Predictions of a model fitted to DFT for materials that may not exist (not first-principles results)

At the ML-r2SCAN+rVV10 level, AcInCl6 in C2 shows a hole mass of 3.4 m_0. At the ML-DFT (r2SCAN) level, Ni5ZnAl3Ge in R3m shows a predicted energy gap of 0.00 eV. According to ML-r2SCAN+rVV10, Al<sub>0.7</sub>Y<sub>0.1</sub>Ge<sub>0.1</sub>P<sub>0.1</sub>O<sub>x</sub> glass (remark: a learned potential made the glass) has a tensile modulus of 126 GPa. According to ML-DFT (r2SCAN), the amorphous Al<sub>2</sub>O<sub>3</sub>–Co<sub>3</sub>Cd interface (remark: a learned potential made the glass; this method failed a lab check) has an effective metal work function of 3.99 eV. At the ML-r2SCAN+rVV10 level, Si-Sr-O-N glass (cation ratio Si:Sr = 55:45, N/(N+O) = 0.89) (remark: a learned potential made the glass) shows a tensile modulus of 107 GPa. According to ML-DFT (r2SCAN), B<sub>4</sub>Se<sub>5</sub>Te in I-4m2 has a modulus of elasticity in shear of 59 GPa. At the ML-r2SCAN+rVV10 level, a film of Sb<sub>2</sub>S<sub>3</sub> (100) on orthorhombic SrZrO<sub>3</sub> (001) (remark: this method failed a lab check) shows a W<sub>sep</sub> of 0.64 J/m2. According to ML-r2SCAN+rVV10, the CoTe homobilayer (remark: this method failed a lab check) has a work of separation W<sub>sep</sub> of 0.368 J/m2. According to ML-DFT (r2SCAN), Pd<sub>4</sub>AlSb in Pnma has a predicted energy gap of 0.00 eV. At the ML-DFT (r2SCAN) level, BeTl<sub>2</sub>O<sub>4</sub> in R-3 (temperature: 300) shows a mean κ<sub>lat</sub> at room temperature with no phonon–isotope scattering (r2SCAN phonon BTE) of 2.63 W/mK. According to ML-r2SCAN with HSE06 band edges, a nitrogen atom occupying an oxygen lattice site in SrZrV<sub>2</sub>O<sub>8</sub> in C2/m (in the growth that favours it most) (remark: further charges may be stable) has a formation energy with the Fermi level at midgap of 3.48 eV. At the ML-DFT (r2SCAN) level, IrRh on amorphous Al2O3 with 4.5 O/nm² between them (remark: a learned potential made the glass) shows a W<sub>sep</sub> (unrelaxed) of 1.67 J/m2. At the ML-DFT (r2SCAN) level, a neutral vacancy on the oxygen sublattice in Cu<sub>2</sub>ZnNiO<sub>5</sub> in Pna2<sub>1</sub> (O-rich) shows a defect formation enthalpy ΔH<sub>f</sub> of 1.50 eV. At the ML-r2SCAN+rVV10 level, TiN (001) bonded to Sr-terminated SrVO<sub>3</sub> (001) (cubic perovskite structure) (remark: this method failed a lab check) shows a W<sub>sep</sub> of 0.86 J/m2. At the ML-r2SCAN+rVV10 level, SrInNb2N5 in Pnma shows a predicted energy gap of 1.67 eV. At the ML-DFT (r2SCAN) level, Ba2RaRe3O9 in P1 shows a modulus of elasticity in shear of 72 GPa.